Estimated by a model fitted to DFT

cubic Na2S (111) covered by cubic Ca (100); estimated r2SCAN+rVV10 (remark: this method failed a lab check: work of separation); ideal work of separation 0.4 J/m²
orthorhombic CdP2 (100) covered by fcc Cu (111); estimated r2SCAN+rVV10 (remark: this method failed a lab check: work of separation); ideal work of separation 1.5 J/m²
TaC (001) with an AgMg (110) overlayer; estimated r2SCAN+rVV10 (remark: this method has passed no lab check, and failed one on pairs that react); ideal work of separation 1.6 J/m²
W5Si3-type V5Si3 (101) covered by tetragonal CoPt (101); estimated r2SCAN+rVV10; ideal work of separation 4.4 J/m²
P4/mmm TiAlN2(110) [rock salt (100)] on Pmmn Cu3Al(021); estimated r2SCAN+rVV10; ideal work of separation 1.6 J/m²
rhombohedral SbI3 (10-11) covered by hexagonal Ta2AlC (0001); estimated r2SCAN+rVV10 (remark: this method failed a lab check: work of separation); ideal work of separation 2.2 J/m²
hexagonal PdTe (0001) covered by C49 ZrSi2 (001); estimated r2SCAN+rVV10; ideal work of separation 2.6 J/m²
stannite-type Ag2ZnSnS4 (001) covered by oP10-CrB4 (101); estimated r2SCAN+rVV10 (remark: this method failed a lab check: work of separation); ideal work of separation 1 J/m²